Values estimated by a neural network for real and hypothetical materials (not first-principles results):

| Compound | Space group | System | Method | Remark | Result |
|---|---|---|---|---|---|
| rhombohedral Cd4Se3Te | R3m | Cr at the Te position | ML-DD-RSH-CAM | further charges may be stable | ε(0/+1) − E_v 0.24 eV |
| orthorhombic CsI6RbW | Cccm | - | ML-r2SCAN+U+rVV10 | - | CBM effective mass 2.20 mₑ |
| cubic NbRu2Ti | Fm-3m | (110) slab | ML-r2SCAN meta-GGA | - | vacuum work function 4.46 eV |
| orthorhombic Ba3FeP3 | Cmce | absolute temperature 300 K | ML-r2SCAN+rVV10 | - | isotopically pure κ_ph 1.66 W/m·K |
| glassy Y-Si-O-N (cation ratio Y:Si = 53:47, N/(N+O) = 0.23) | - | - | an ML model of a learned potential | - | density (d) 4.15 g/cm³ |
| monolayer Bi2Te3 on NbC(100) | - | - | ML-r2SCAN+rVV10 | - | unrelaxed W_sep 0.61 J/m2 |
| amorphous Zr72B14Mo9W5 | - | - | ML-r2SCAN meta-GGA | a learned potential made the glass | formation energy per atom 0.00 eV per atom |
| tetragonal Cu7Nb7Rb2S33Tl14 | I-42d | - | ML-r2SCAN+rVV10 | - | valence-band hole effective mass 3.6 mₑ |
| cubic Mg2Sn (110) with an orthorhombic BaMgF4 (010) overlayer | - | - | ML-r2SCAN+rVV10 with HSE06 band edges | - | VBO (BaMgF4 − Mg2Sn) -7.25 eV |
| orthorhombic CaCuScTe3 | Cmcm | temperature: 300 | ML-r2SCAN+rVV10 | - | κ_L (avg., isotopically pure, 300 K, r2SCAN-BTE) 1.52 W/m·K |
| tetragonal HgK2S4Sn | I-42m | N at the S position, under the most favorable growth conditions for the defect | ML-r2SCAN+rVV10 with HSE06 band edges | further charges may be stable | energy of defect formation with the Fermi level at the gap centre 3.84 eV |
| interface between PtGe2 and AlN (10-10) | - | - | ML-r2SCAN with HSE06 band edges | this method failed a lab check | barrier height Φ_Bn 2.78 eV |
| monoclinic Hf5N6Zr | C2/m | - | ML-r2SCAN meta-GGA | - | predicted electronic band gap 0.00 eV |
| rhombohedral AuSn3Te4 | R3m | (10-17) slab | ML-r2SCAN meta-GGA | - | vacuum work function 4.67 eV |
| tetragonal Li2SnTe4Zn | I-4 | - | ML-r2SCAN+rVV10 | - | G-modulus 12.8 GPa |
| interface between MgPd and β-Ga2O3 (001) | - | - | ML-r2SCAN meta-GGA | - | interfacial energy -1.02 J/m2 |
| HfZr11Si2O28 | Pnc2 | - | ML-r2SCAN+rVV10 | - | heat of formation -3.66 eV per atom |
| NiAl (110)/GeO2 (0001) (quartz structure) stack | - | - | ML-r2SCAN+rVV10 | this method failed a lab check | interfacial cleavage energy 0.36 J/m2 |
| orthorhombic Al3BGeTi | Pnma | - | ML-r2SCAN meta-GGA | - | heat of formation -0.26 eV per atom |
| monoclinic Ba2Fe2O7Si | P21 | - | ML-r2SCAN+U | - | heat of formation -2.68 eV per atom |
| glassy Bi–Sn–As–Sb (37 at.% Bi, 8 at.% Sn, 42 at.% As and 13 at.% Sb) | - | - | ML-r2SCAN with HSE06's shift | a learned potential made the glass; this method failed a lab check | predicted Tauc gap energy E_T 0.49 eV |
| monoclinic BeLu4O15SiZr3 | P21/c | - | ML-r2SCAN meta-GGA | - | valence-band hole effective mass 6.3 mₑ |
| monoclinic I2OTa | C2/m | N at the O position | ML-r2SCAN+rVV10 with HSE06 band edges | further charges may be stable | ε(-1/0) − E_v 0.59 eV |
| tetragonal Mo2Si2Zn | P4/mbm | - | ML-r2SCAN meta-GGA | - | predicted electronic band gap 0.00 eV |
| triclinic Cl3F2SbTl2 | P-1 | - | ML-r2SCAN+rVV10 | - | predicted electronic band gap 3.25 eV |
| glassy BaTiGeOx (Ba:Ti:Ge = 36:33:31) | - | - | ML-r2SCAN meta-GGA | a learned potential made the glass | predicted band gap including tail states 3.55 eV |
| Ni2PdTiO6 | R3 | - | ML-HSE06 hybrid DFT | - | optical dielectric constant 7.40 |
| Y3BiO6 | P1 | (010) surface | ML-r2SCAN+rVV10 | - | VBM depth below vacuum 4.74 eV |
| tetragonal Mn2NbTa4W | P4/mmm | - | ML-r2SCAN meta-GGA | - | G-modulus 91 GPa |
| trigonal Ca4Fr2Te5 | P-3m1 | - | ML-r2SCAN meta-GGA | - | predicted electronic band gap 2.00 eV |
| trigonal CaBr2·6H2O | P321 | Se at the Br position | ML-r2SCAN+rVV10 with HSE06 band edges | further charges may be stable | ε(0/+1) − E_v 1.56 eV |
| orthorhombic BiBr14K4SnTl5 | Amm2 | - | ML-HSE06 hybrid DFT | - | predicted electronic band gap 2.80 eV |